crystal, space group, system, theory, remark, result
ScInO3, R3c, (11-20) surface plane, ML-DFT (r2SCAN), -, E_surf 1.58 J/m²
Cu2BeSiSe4, I-42m, "Al on Si's site, in the growth that favours it most", ML-r2SCAN with HSE06 band edges, further charges may be stable, defect formation enthalpy with the Fermi energy at midgap -0.23 eV
Na3GdTh6B10N20, P-1, temperature: 300, ML-r2SCAN+rVV10, -, "directionally averaged lattice thermal conductivity κ_l at 300 K for a monoisotopic composition (Peierls–Boltzmann equation, r2SCAN) 2.75 W m-1 K-1"
"SrMg2N2(0001)/CuGaS2(110) heterojunction, coincidence cell 2", -, -, ML-r2SCAN+rVV10 with HSE06 band edges, -, VBM of SrMg2N2 relative to CuGaS2 -0.14 eV
Zn10Cu3Ag5Au18, Cmmm, -, ML-DFT (r2SCAN), -, shear modulus of elasticity 25.1 GPa
Zr3Si2 on an InGaP2(001) substrate, -, -, ML-DFT (r2SCAN), -, interface energy E_int -0.22 J/m²
thallium gallium telluride, I4/mcm, -, ML-DFT (r2SCAN), -, electronic dielectric constant 11.4
S2CuGa, P4/mmm, -, ML-DFT (r2SCAN), -, K_0 92 GPa
C6H9NO5S, P2_1, -, ML-hybrid DFT (HSE06), -, estimated energy band gap 5.51 eV
GaP(110) covered by Lu2WO6(100), -, -, ML-r2SCAN+rVV10, this method failed a lab check, interfacial work of separation 0.99 J/m²
Cu3Au2Al2, C2/m, -, ML-DFT (r2SCAN), -, estimated energy band gap 0.00 eV
LaScO3/La0.5Bi0.5ScO3 on BiSc0.75In0.25O3(001), -, -, an ML model of a dielectric-dependent hybrid + SOC, this method failed a lab check, CBM of La0.5Bi0.5ScO3 relative to LaScO3 -1.58 eV
"hafnium yttrium lanthanum oxynitride glass (Y/(Hf+Y+La) = 0.21, La/(Hf+Y+La) = 0.06, N/(N+O) = 0.25)", -, -, ML-r2SCAN with HSE06's shift, a learned potential made the glass; this method failed a lab check, estimated E_g (Tauc) 3.76 eV
film of Ir(111) on MgGa2O4(001) (spinel type), -, -, ML-r2SCAN+rVV10 with HSE06 band edges, -, Φ_Bn 2.08 eV
Ca3Te2Se, Cc, palladium incorporated on the tellurium sublattice (Pd_Te), ML-hybrid DFT (HSE06), further charges may be stable, acceptor ionization energy (0/−1) 1.98 eV
β-AlIn0.5Ga0.5O3/β-Al0.75Ga1.25O3 on β-Al0.25Ga1.75O3(010), -, -, an ML model of a dielectric-dependent hybrid + SOC, this method failed a lab check, CBM of β-Al0.75Ga1.25O3 relative to β-AlIn0.5Ga0.5O3 0.79 eV
MnCo5S, P4/mmm, -, ML-DFT (r2SCAN), -, plasma frequency 3.28 eV
TiGeTe, P4/nmm, (101) surface plane, ML-DFT (r2SCAN), -, E_surf 0.53 J/m²
MgAl2C2, P-3m1, "bismuth incorporated on the carbon sublattice (Bi_C), at the allowed chemical potentials that minimize its formation energy", ML-r2SCAN with HSE06 band edges, further charges may be stable, defect formation enthalpy with the Fermi energy at midgap 5.60 eV
SnGeS2, Pnma, Ge vacancy, ML-hybrid DFT (HSE06), further charges may be stable, acceptor ionization energy (0/−1) 0.04 eV
K5NbTeO7, C2/m, -, ML-DFT (r2SCAN), -, hole effective mass m_h* 5.6 mₑ
Mg8Pt2Ge, C2/m, (101) surface plane, ML-DFT (r2SCAN), -, ΔE_NH3* (r2SCAN) -0.88 eV
"Hg0.0625Zn0.9375Se0.5Te0.5–Hg0.5Cd0.5S0.9375Se0.0625 heterointerface, (001) orientation, at the in-plane lattice constant of GaAs", -, -, ML-HSE06 + SOC, this method failed a lab check, VBM of Hg0.0625Zn0.9375Se0.5Te0.5 relative to Hg0.5Cd0.5S0.9375Se0.0625 0.81 eV
NbMo2Se4O2, R3m, -, ML-r2SCAN+rVV10, -, enthalpy of formation -1.29 eV atom⁻¹
PtSe2(0001) contact on GaSb(110), -, -, ML-r2SCAN+rVV10 with HSE06 band edges, this method failed a lab check, Φ_Bn 0.58 eV
HfRe, Pm-3m, (310) surface plane, ML-DFT (r2SCAN), -, E_surf 2.99 J/m²
Ca2TeSe, R-3m, -, ML-r2SCAN+rVV10, -, electron band mass 0.39 mₑ
GaNi2BH8Cl2O8, P4/n, -, ML-DFT (r2SCAN), without LO-TO splitting, highest Γ-point phonon frequency 3775 cm^-1
HfN(100)–1L MoSSe (Se side down) interface, -, -, ML-r2SCAN+rVV10, -, ideal work of separation (unrelaxed) 1.19 J/m²
Hf4C2Se, R-3m, (11-20) surface plane, ML-RPBE, -, DFT-RPBE adsorption energy E_ads of N -2.58 eV
C17H16N4S, P-1, (100) surface plane, ML-DFT (r2SCAN), -, valence band maximum below the vacuum level 5.03 eV
RuAl(110)–1L WS2 interface, -, -, ML-r2SCAN+rVV10 with HSE06 band edges, this method failed a lab check, Φ_Bn 0.84 eV